{"formula": "Co2MnSn(100)/Cr2AlC(0001)", "xc": "ML-r2SCAN+rVV10", "remark": "this method failed a lab check", "work of separation W_sep [J/m²]": 5.4}
{"formula": "TiAl(101) on CaTiO3(100) (orthorhombic perovskite structure)", "xc": "ML-r2SCAN+rVV10", "remark": "this method failed a lab check", "work of separation W_sep [J/m²]": 1.9}